ML-r2SCAN meta-GGA predicts that BaZn3Sb2P12 [Cm] has an estimated band-gap energy of 1.03 eV.
ML-r²SCAN+rVV10 predicts that monoclinic Ca3CdGa8Se4Si4Te12 [Pm] has an estimated band-gap energy of 0.91 eV.
ML-r2SCAN meta-GGA predicts that tetragonal GeMoV [I4/mmm] has an estimated band-gap energy of 0.00 eV.
ML-r2SCAN meta-GGA predicts that monoclinic Ba9In6Sr2Zn20 [C2/m] has an estimated band-gap energy of 0.00 eV.
ML-r2SCAN meta-GGA predicts that tetragonal Pt5Zn4 [I4/mmm] has an estimated band-gap energy of 0.00 eV.
ML-r2SCAN meta-GGA predicts that trigonal Ga2InN6Nb12 [P3m1] has an estimated band-gap energy of 0.00 eV.
ML-r2SCAN meta-GGA gives ZrAl2Zn20 [Fd-3m] an estimated band-gap energy of 0.00 eV.
ML-r2SCAN meta-GGA gives tetragonal Ba2BiLa5 [I4/mcm] an estimated band-gap energy of 0.00 eV.
ML-r2SCAN meta-GGA gives rhombohedral AuPd2Si4 [R-3m] an estimated band-gap energy of 0.00 eV.
ML-r2SCAN meta-GGA gives triclinic Al10O48Si14Sr5 [P1] an estimated band-gap energy of 5.10 eV.
ML-r2SCAN meta-GGA gives monoclinic As2NbO8Rb [Cc] an estimated band-gap energy of 3.42 eV.
ML-r2SCAN meta-GGA gives rhombohedral Mg3Ni8U [R3m] an estimated band-gap energy of 0.00 eV.
ML-r²SCAN+rVV10 predicts that Sn2SiO4 [I41/amd] has an estimated band-gap energy of 2.07 eV.
ML-DFT (PBEsol) predicts that Mo6Pd7Zn16 [Fm-3m] has an estimated band-gap energy of 0.00 eV.
ML-r2SCAN meta-GGA gives tetragonal CrMn4Ti3 [P4/mmm] an estimated band-gap energy of 0.00 eV.
ML-r²SCAN+rVV10 predicts that monoclinic FNa2PS4Sn [P2] has an estimated band-gap energy of 2.16 eV.